Estimates from a network trained on simulations for materials that may not exist

1. Bi$_2$Te$_2$Se(0001) [R$\bar{3}$m]/PrB$_6$(111) [Pm$\bar{3}$m] interface: ML-r2SCAN+rVV10 shortest distance across 2.93 Å
2. Y$_6$Ga$_2$S$_3$ (space group #12): ML-DFT-r2SCAN absorption of a small sphere in water (400 to 700 nm) 24.6 μm²/μm³